Surrogate-model predictions

We ran ML-predicted HSE06 on a nearest-neighbor pair of an extra, interstitial H atom and substitutional Zr on the Sc sublattice in cubic Sc2O3 (space group Ia-3) (remark: shallow levels aren't counted) and found that its +2/0 level relative to the VBM is 3.4 eV.
When Mg on Zr's site next to Re on Zr's site in m-ZrO2 is calculated with estimated HSE06 (remark: shallow levels aren't counted), the ε(-1/-2) − E_V is 4.11 eV.
We ran estimated HSE06 on the C_O-Ge_Cu pair in cuprite Cu2O (remark: shallow levels aren't counted) and found that its 0/-1 ionization level above the VBM is 1.4 eV.
We ran ML-estimated HSE06 on a nearest-neighbor pair of a Fe_i interstitial and S substituting for N in wurtzite AlN (remark: shallow levels aren't counted) and found that its E(0/-1) − E_VBM is 5.59 eV.
When a nearest-neighbor pair of an iron interstitial and an aluminum atom occupying a hafnium site in polar orthorhombic HfO2 is calculated with ML-HSE06 (remark: shallow levels aren't counted), the transition level above valence band (0/-1) is 4.06 eV.
When F on O's site next to interstitial Cu in α-Al2O3 (space group R-3c) is calculated with surrogate HSE06 (remark: shallow levels aren't counted), the ε(+4/+3) − E_V is 0.36 eV.
We ran estimated HSE06 on substitutional C on the Ga site and W occupying one Ga site on neighbouring sites in wurtzite GaN (remark: shallow levels aren't counted) and found that its position of the +1/0 level above the VBM is 2.94 eV.
We ran surrogate HSE06 on a complex of substitutional B on the C sublattice and Te replacing a C atom in 4H-SiC (remark: shallow levels aren't counted) and found that its ε(+2/+1) above the valence band maximum is 0.04 eV.
We ran ML-estimated HSE06 on a complex of a C_Zn substitution and Sr in place of one Zn atom in zinc-blende ZnSe (remark: shallow levels aren't counted) and found that its ε(0/-2) referenced to the valence band edge is 2.2 eV.
When the Ba_Zr substitutional defect immediately neighbouring the P-on-O substitution in HfZrO4 (space group Pc) (an ordered alloy) is calculated with surrogate HSE06 (remark: shallow levels aren't counted), the ε(-1/-3) − E_V is 3.29 eV.
We ran ML-predicted HSE06 on the nearest-neighbour configuration of Mg on the In sublattice and Ca substituting for In in zinc-blende InP (remark: shallow levels aren't counted) and found that its energy of the -1/-2 transition above the valence band top is 0.3 eV.
When the K_In-O_i complex in bixbyite In2O3 is calculated with surrogate HSE06 (remark: shallow levels aren't counted), the ε(-1/-2) above the valence band maximum is 2.09 eV.